These calculated values have been blurred a little, so none is exact

polar orthorhombic HfO2, oxygen atom at an interstitial site by approximate HSE06 (remark: the host may rearrange around O_i(+2)) -> E_C − ε(+2/0) 5.24 eV